Estimated by a model fitted to DFT

Pm-3m BaMoO3(110) on top of Pnnm Pd2B(101) was studied in surrogate r²SCAN+rVV10, where its work per unit area to separate the interface into two free surfaces equals 1.11 J/m². Ni(111) on B-ended TiB2(0001) (aluminium diboride structure) was studied in surrogate r²SCAN+rVV10 (remark: this method has passed no lab check, and failed one on pairs that react), where its reversible work per unit area to separate the interface into two free surfaces equals 5.3 J/m². R-3m B13C2(01-12) on top of Pbam Bi2Al4O9(010) was studied in surrogate r²SCAN+rVV10 (remark: this method failed a lab check: work of separation), where its work per unit area to separate the interface into two free surfaces equals 1.17 J/m². Within surrogate r²SCAN+rVV10, P-4m2 Ga2AsP(100) [zincblende (110)] on top of F-43m GaN(110) is found to have a work per unit area to separate the interface into two free surfaces of 1.68 J/m². Within surrogate r²SCAN+rVV10, Fm-3m YSe(100) on top of Pm-3m SrTiO3(100) (remark: this method failed a lab check: work of separation) is found to have a work per unit area to separate the interface into two free surfaces of 2.53 J/m². P4132 Ta3Al2C(110) on top of Pca21 HfO2(110) was studied in surrogate r²SCAN+rVV10 (remark: this method failed a lab check: work of separation), where its work per unit area to separate the interface into two free surfaces equals 2.51 J/m². P63/mmc Mg(10-10) on top of P6/mmm TaB2(10-11) was studied in surrogate r²SCAN+rVV10, where its work per unit area to separate the interface into two free surfaces equals 1.85 J/m². I41/amd YSi2(001) on top of I-42m Cu2CdGeSe4(001) was studied in surrogate r²SCAN+rVV10 (remark: this method failed a lab check: work of separation), where its work per unit area to separate the interface into two free surfaces equals 1.23 J/m².